Provenance: each value below was estimated by a machine-learned model emulating the named method, and none was calculated or measured. Some random noise has been added.

The predicted relaxed adhesion energy (work per area to split the interface, minimized over which surface keeps the impurity) for an overlayer of NiAl(110) on rhenium diboride-structured ReB2(10-10) with 6.9 fluorine atoms per square nanometre at the buried interface (remark: this method has passed no lab check, and failed one on pairs that react), using ML-r²SCAN+rVV10, is 1.5 J m⁻².
This section concerns the Sn(100)-on-FeB-structured HfSi(210) interface carrying sulfur at 13.2 atoms per nm² (remark: this method has passed no lab check, and failed one on pairs that react), whose interfacial work of separation (both surfaces relaxed, impurity retained by the one that binds it more strongly) in ML-r²SCAN+rVV10 is about 1.2 J m⁻².
At the ML-r²SCAN+rVV10 level, the interfacial work of separation (both surfaces relaxed, impurity retained by the one that binds it more strongly) for a layer of Ag(111) on a substrate of B-type pentoxide-structured Nb2O5(111) with a sheet density of 7.9e14 fluorine atoms per cm² sandwiched between them (remark: this method failed a lab check: a work of adhesion's change between two substrates) is 1.0 J m⁻².
In the case of the NiAl(110)/fluorite-structured ThO2(111) boundary decorated with 0.81 ML of fluorine (remark: not checked against measurements), the interfacial work of separation (both surfaces relaxed, impurity retained by the one that binds it more strongly) from ML-r2SCAN is 0.77 J m⁻².
In the ML-r²SCAN+rVV10 description of the Cu(111)/lithium metasilicate-structured Li2SiO3(100) boundary decorated with an amount of oxygen equivalent to 1/3 ML (remark: this method failed a lab check: a work of adhesion's change between two substrates), the work of adhesion (energy per area to part the interface into relaxed surfaces, leaving the impurity where the energy is lower) is 0.6 J m⁻².
Turning to the CuPd(110)/rutile-structured RuO2(100) stack with hydrogen at a coverage of 0.56 ML between the layers (remark: this method has passed no lab check, and failed one on pairs that react), the ML-r²SCAN+rVV10 relaxed film-substrate work of separation amounts to 1.4 J m⁻².
ML-r2SCAN puts the relaxed separation energy per unit area for Bi(0001) on ruthenium diboride-structured OsB2(110) with 1.71 ML of hydrogen where the two meet (remark: not checked against measurements) at about 0.2 J m⁻².
The ML-r²SCAN+rVV10 prediction for the relaxed separation work (lower of the values for leaving the impurity on the film or on the substrate) of rock salt-structured TiC(110) coated with NiAl(110), with 0.64 ML of aluminum at the boundary (remark: this method has passed no lab check, and failed one on pairs that react) is 2.65 J m⁻².
The ML-r²SCAN+rVV10 functional places the relaxed film-substrate work of separation for an overlayer of Au(111) on rhombohedral oxyfluoride-structured YOF(0001) with 2.0e14 atoms/cm² of magnesium at the buried interface (remark: this method failed a lab check: a work of adhesion's change between two substrates) at 1.0 J m⁻².
The ML-r2SCAN prediction for the work of separation after relaxation of a film of Mo(110) on rhombohedral perovskite-structured LaAlO3(10-14) with nitrogen impurities at 1.1e15 cm⁻² at the interface (remark: not checked against measurements) is 1.0 J m⁻².
If you need the film-substrate work of separation (including relaxation, with the impurity remaining on the surface where it is more stable) for the Cu(111)/Sc-terminated aluminium diboride-structured ScB2(0001) junction incorporating chromium at 3.9 atoms per nm² (remark: this method has passed no lab check, and failed one on pairs that react), ML-r²SCAN+rVV10 gives about 3.2 J m⁻².
With ML-r2SCAN, the relaxed work of separation for the Ga(010)/wurtzite-structured BeO(11-20) stack with 8.9e14 boron atoms per square centimetre between the layers (remark: not checked against measurements) is 0.2 J m⁻².
For NiAl(110)/olivine-structured BeAl2O4(100) with an amount of fluorine equivalent to 0.19 ML between film and substrate (remark: not checked against measurements), the ML-r2SCAN relaxed work of separation is about 1.1 J m⁻².
Method: ML-r2SCAN; property: interfacial work of separation; structure: a layer of Au(001) on a substrate of rutile-structured IrO2(101) with 9.2e14 atoms/cm² of hydrogen sandwiched between them (remark: not checked against measurements); value: 0.3 J m⁻².
Note on a layer of Ta(110) on a substrate of δ-MoN-structured MoN(10-10) with oxygen at 0.56 monolayer coverage sandwiched between them (remark: this method has passed no lab check, and failed one on pairs that react): work of adhesion (energy per area to part the interface into relaxed surfaces, leaving the impurity where the energy is lower) with ML-r²SCAN+rVV10 is 1.9 J m⁻².
For a system consisting of the Al(001)/Ti-terminated aluminium diboride-structured TiB2(0001) boundary decorated with 4.2 chromium atoms per square nanometre (remark: this method has passed no lab check, and failed one on pairs that react), the ML-r²SCAN+rVV10 relaxed film-substrate work of separation is 4.38 J m⁻².
